Rough figures, taken from calculations and perturbed at random.

Checked the approximate r2SCAN+rVV10 with HSE06 band edges barrier height for holes going from Mo₀.₅W₀.₅S₂ to BN for the 2D heterostructure BN/Mo₀.₅W₀.₅S₂ (remark: this method failed a lab check: barrier for holes) and got about 0.6 eV.
Entry for MoTe2 on SnSe2 (remark: unreliable, as it has next to no gap; this method failed a lab check: barrier for holes): approximate r2SCAN+rVV10 with HSE06 band edges barrier height for holes going from SnSe₂ to MoTe₂ = -0.80 eV.
The barrier height for holes going from MoSe₂ to MgAl₂S₄ that approximate r2SCAN+rVV10 with HSE06 band edges assigns to the 2D heterostructure MgAl₂S₄/MoSe₂ (remark: this method failed a lab check: barrier for holes) is -0.04 eV.
For the 2D heterostructure WSSe/HfS₂ (remark: this method failed a lab check: barrier for holes), the barrier height for holes going from HfS₂ to WSSe at the approximate r2SCAN+rVV10 with HSE06 band edges level of theory is -1.3 eV.
According to approximate r2SCAN+rVV10 with HSE06 band edges, the barrier height for holes going from HfS₂ to HfS₃ for HfS3 on HfS2 (remark: this method failed a lab check: barrier for holes) equals about -0.13 eV.
Evaluating the barrier height for holes going from SnS₂ to MgBr₂ for MgBr2 on SnS2 (remark: this method failed a lab check: barrier for holes) with approximate r2SCAN+rVV10 with HSE06 band edges gives about 0.4 eV.
If approximate r2SCAN+rVV10 with HSE06 band edges is used for the 2D heterostructure GaTe/HgI₂ (remark: this method failed a lab check: barrier for holes), the resulting barrier height for holes going from HgI₂ to GaTe is about -0.57 eV.
Note that the approximate r2SCAN+rVV10 with HSE06 band edges barrier height for holes going from In₂Se₃-tet to ZrSe₃ for the 2D heterostructure ZrSe₃/In2Se3-tet (remark: this method failed a lab check: barrier for holes) is about -0.38 eV.
With exchange and correlation described by approximate r2SCAN+rVV10 with HSE06 band edges, the barrier height for holes going from MoS₂ to PtSTe for PtSTe on MoS2 (remark: this method failed a lab check: barrier for holes) is about -1.21 eV.
The approximate r2SCAN+rVV10 with HSE06 band edges prediction for the barrier height for holes going from CdPSe₃ to SnSe₂ of the 2D heterostructure SnSe₂/CdPSe₃ (remark: this method failed a lab check: barrier for holes) is -0.2 eV.
According to approximate r2SCAN+rVV10 with HSE06 band edges, the barrier height for holes going from HfSe₂ to GeBi₂Te₄ for the 2D heterostructure GeBi₂Te₄/HfSe₂ (remark: this method failed a lab check: barrier for holes) equals -0.2 eV.
Going by approximate r2SCAN+rVV10 with HSE06 band edges, the barrier height for holes going from PtSe₂ to BiITe for the 2D heterostructure BiITe/PtSe₂ (remark: this method failed a lab check: barrier for holes) should be about -0.28 eV.
For the 2D heterostructure PtS₂/ZrNBr (remark: this method failed a lab check: barrier for holes), the barrier height for holes going from ZrNBr to PtS₂ expected from approximate r2SCAN+rVV10 with HSE06 band edges is 0.03 eV.
Density functional theory with approximate r2SCAN+rVV10 with HSE06 band edges puts the barrier height for holes going from PbI₂ to PtS₂ for the 2D heterostructure PtS₂/PbI₂ (remark: this method failed a lab check: barrier for holes) at 0.11 eV.
